# Neural-network predictions for known or invented materials

When Y3Zn4 [Cmcm] is calculated with ML-r2SCAN, the bulk modulus is 66 GPa.
When tetragonal In₈Mg₉PdRu₄Ti₂ [No. 123] is calculated with ML-r2SCAN, the bulk modulus is 81 GPa.
When cubic Ag₃Pd₆Si₃Sn₂ [No. 217] is calculated with ML-r2SCAN, the bulk modulus is 131 GPa.
We ran ML-r2SCAN+U on Ba2CrZrO6 [P63mc] and found that its bulk modulus is 150 GPa.
When orthorhombic Ba₄Ra₂S₅Se₅Sn₂ [No. 71] is calculated with ML-r2SCAN+rVV10, the bulk modulus is 38.7 GPa.
When monoclinic As₂CoRuTiV [No. 11] is calculated with ML-r2SCAN, the bulk modulus is 183 GPa.
We ran ML-LDA on rhombohedral Ir₉Pd₂Si₁₂Zn₄ [No. 160] and found that its bulk modulus is 206 GPa.
We ran ML-r2SCAN+U on rhombohedral Cd₃FeGaMnO₈ [No. 160] and found that its bulk modulus is 170 GPa.
We ran ML-r2SCAN on orthorhombic HfIrPdTiY [No. 65] and found that its bulk modulus is 134 GPa.
We ran ML-r2SCAN on tetragonal Al₂FeGaO₄ [No. 123] and found that its bulk modulus is 178 GPa.
We ran ML-r2SCAN on monoclinic C₄CsKN₆ [No. 15] and found that its bulk modulus is 16.6 GPa.
We ran ML-r2SCAN on ZnPtAl2 [P4/mmm] and found that its bulk modulus is 137 GPa.
When monoclinic F₄KOV [No. 14] is calculated with ML-r2SCAN+rVV10, the bulk modulus is 25.2 GPa.
When triclinic C₉H₁₀CoO₉ [No. 2] is calculated with ML-r2SCAN+U, the bulk modulus is 30.2 GPa.
We ran ML-r2SCAN on cubic Al₆MgTb₄Zn₆ [No. 229] and found that its bulk modulus is 79 GPa.
When monoclinic O₁₄Se₄Te [No. 14] is calculated with ML-r2SCAN+D4, the bulk modulus is 26.0 GPa.
We ran ML-r2SCAN on In2Sn2Ge5Te9 [P4/mmm] and found that its bulk modulus is 45.7 GPa.
We ran ML-r2SCAN on tetragonal Bi₂O₆Os [No. 136] and found that its bulk modulus is 141 GPa.
We ran ML-r2SCAN on orthorhombic Ir₃Ni₃Ta₂ [No. 47] and found that its bulk modulus is 290 GPa.
We ran ML-r2SCAN+rVV10 on P4O9 [R-3c] and found that its bulk modulus is 26.6 GPa.
We ran ML-r2SCAN+D4 on trigonal O₅V₂ [No. 150] and found that its bulk modulus is 17.4 GPa.
When triclinic C₉H₁₉O₅P [No. 2] is calculated with ML-r2SCAN+rVV10, the bulk modulus is 12.8 GPa.
We ran ML-r2SCAN on MgPd4Ga2I [R-3m] and found that its bulk modulus is 58 GPa.
When hexagonal Mn₄₅Ta₆Ti₄Zr₅ [No. 194] is calculated with ML-r2SCAN, the bulk modulus is 92 GPa.
When rhombohedral IrLa₂Zn₁₆ [No. 146] is calculated with ML-r2SCAN, the bulk modulus is 92 GPa.
We ran ML-r2SCAN+rVV10 on triclinic C₆H₁₄CuN₂O₅ [No. 2] and found that its bulk modulus is 19.5 GPa.
When triclinic FO₁₀RbSi₄Sr₂ [No. 2] is calculated with ML-r2SCAN, the bulk modulus is 61 GPa.
When CaGa2ZnAl2 [P-3m1] is calculated with ML-r2SCAN, the bulk modulus is 60 GPa.
When orthorhombic Al₄Fe₂NbSc₃ [No. 44] is calculated with ML-r2SCAN, the bulk modulus is 98 GPa.
We ran ML-r2SCAN+rVV10 on monoclinic Al₂MgSe₄ [No. 3] and found that its bulk modulus is 39.7 GPa.
When orthorhombic Cu₆Ga₆Zr [No. 71] is calculated with ML-r2SCAN, the bulk modulus is 133 GPa.
When YSi6Hg9Ge3C [P-1] is calculated with ML-r2SCAN, the bulk modulus is 39.9 GPa.